ML-r²SCAN predicts that a GeVO$_4$(100) slab in I4$_1$md, tetragonal has an IP of 5.9 eV. ML-r²SCAN predicts that a Mg$_4$HfN$_4$(0001) slab in P3m1, trigonal has a surface energy σ of 1.0 J/m2. ML-r²SCAN and r²SCAN+rVV10 predicts that ScAlTe$_3$ in Ama2, orthorhombic has an ε$_s$ of 12. ML-r²SCAN predicts that SrAg$_2$AlGe in Pma2, orthorhombic has a plasma energy of 4.5 eV. ML-r²SCAN+rVV10 gives melt-quenched amorphous P$_{18.3}$Si$_{16.9}$O$_{35.7}$N$_{29.2}$ (remark: a learned potential made the glass) a formation energy relative to the pure elements of -1.8 eV atom⁻¹. ML-r²SCAN predicts that a S$_2$CoAs$_3$(10$\bar{1}$0) slab in P6$_3$/mmc, hexagonal has a surface energy σ of 0.5 J/m2. ML-HSE06 + SOC gives In0.75Al0.25P0.9375Sb0.0625/Hg0.4375Cd0.5625S on InP0.9375Sb0.0625(110) (remark: this method failed a lab check) a conduction band discontinuity ΔE$_c$ (positive if higher in Hg$_{0.4375}$Cd$_{0.5625}$S) of -0.8 eV. ML-HSE gives Ca2Ti3Sn(VO4)6 in R3 a formation energy of -2.7 eV atom⁻¹. ML-r²SCAN+rVV10 with HSE06 band edges predicts that Ta(110) on HfGeO4(001) (scheelite structure) has an n-SBH of 1.8 eV. ML-r²SCAN+U+rVV10 gives CaCr$_2$PbO$_5$ in P2$_1$/m, monoclinic a formation energy of -2.3 eV atom⁻¹. ML-r²SCAN predicts that an Er$_8$Zn(301) slab in I4/mmm, tetragonal has an E$_{vac}$ − E$_F$ of 3.5 eV. ML-r²SCAN with HSE06 band edges predicts that C on As's site in ZnGeAsP in Cc (in the growth that favours it most) (remark: further charges may be stable) has a formation energy with the Fermi level at midgap of 1.9 eV. ML-r²SCAN+rVV10 gives monolayer Bi2Te3 on RuAl(110) an unrelaxed work of adhesion of 2.3 J/m2. ML-GGA-PBEsol predicts that LiBa$_2$Ir in R3m, rhombohedral has a resistivity ρ at 300 K of 44 micro-ohm cm. ML-GGA-PBEsol predicts that a Ta$_2$Cr$_3$Si(10$\bar{1}$0) slab in P6$_3$/mmc, hexagonal has a surface energy σ of 3.5 J/m2. ML-r²SCAN+rVV10 gives Ba6Ge7Te10S3 in R3 (temperature: 300) an average LTC at 300 K excluding isotope scattering, from r2SCAN Boltzmann transport calculations of 0.4 W m⁻¹ K⁻¹. ML-r²SCAN+rVV10 gives Ca$_4$GeI$_4$ in C2/m, monoclinic a formation energy of -1.5 eV atom⁻¹. ML-r²SCAN predicts that the neutral $\mathrm{V_{N}}$ defect in Hf$_7$MoN$_8$ in P$\bar{4}$3m, cubic (nitrogen-rich environment) has a defect formation energy of 1.3 eV. ML-r²SCAN with HSE06 band edges predicts that the Ca$_2$In/3C-SiC(100) interface (remark: this method failed a lab check) has an n-SBH of 0.5 eV. ML-r²SCAN predicts that BaPd$_2$Bi$_2$ in I4/mmm, tetragonal has a plasma energy of 4.4 eV. ML-r²SCAN gives MnPt$_6$Cu$_5$ in Cmmm, orthorhombic a formation energy of -0.3 eV atom⁻¹. ML-r²SCAN gives the neutral $\mathrm{V_{O}}$ defect in BaIn(LaO$_3$)F$_2$ in P6$_3$/m, hexagonal (oxygen-rich environment) a defect formation energy of 4.1 eV. ML-r²SCAN+rVV10 with HSE06 band edges predicts that the $\mathrm{Cl_{O}}$ defect in Te$_2$O$_3$F$_2$ in P$\bar{1}$, triclinic (remark: further charges may be stable) has a (0/+1) thermodynamic transition level above the valence band edge of 3.3 eV. ML-r²SCAN gives amorphous Ta42Si30Al19Sr9 oxide (remark: a learned potential made the glass) an estimated bandgap energy with band tails included of 3.9 eV. an ML model of a dielectric-dependent hybrid + SOC gives the interface of SrGe$_{0.75}$Zr$_{0.25}$O$_3$ with silver tantalate, coherently strained to (001)-oriented NdScO$_3$ (remark: this method failed a lab check) a valence band discontinuity ΔE$_v$ (positive if higher in SrZr$_{0.25}$Ge$_{0.75}$O$_3$) of -0.5 eV. ML-r²SCAN+rVV10 with HSE06 band edges gives the lithium fluoride (110)/copper(001) interface an n-SBH of 5.9 eV. ML-r²SCAN predicts that a Ca$_7$Sc$_8$AlGa$_7$Ni(001) slab in P4/nmm, tetragonal has an E$_{vac}$ − E$_F$ of 2.7 eV. ML-r²SCAN gives Na$_3$Eu$_{14}$Te$_7$IBr$_{16}$ in R$\bar{3}$m, rhombohedral a r2SCAN high-frequency relative permittivity of 4.5. ML-r²SCAN+rVV10 with HSE06 band edges gives the Ge$_2$ON$_2$(110)/barium oxide (100) interface, fit 2 a valence band discontinuity ΔE$_v$ (positive if higher in Ge$_2$ON$_2$) of -0.8 eV. ML-r²SCAN+rVV10 predicts that Cu$_2$ZnGeTe$_4$(001)/AgYTe$_2$(001) (remark: this method failed a lab check) has a work per unit area to separate the interface into two free surfaces of 0.7 J/m2. ML-r²SCAN+rVV10 gives silicon triboride (110)/cubic carbon(100) (remark: this method failed a lab check) a work per unit area to separate the interface into two free surfaces of 4.2 J/m2. ML-r²SCAN predicts that Ca23Y18Zn4Ag2 in Pmma has a formation energy of 0.0 eV atom⁻¹.